Estimates, from a fitted model

Columns: ML-estimated resistivity [μΩ cm]; ML-estimated mean atomic volume [Å³/atom]
CeMnB4 81 10.23
Lu0.9Ba0.1 99 31.4
CaOs₃.₈₈Ru₀.₁₂P₁₂ 880 15.36
YCuPb3 (I4mm) 41.7 25.0
Nb3N 65 14.59
DyCd₂ 32.2 24.0
TmTa2Rh2N 102 15.09
Ti9S14Co2Tl 399 17.53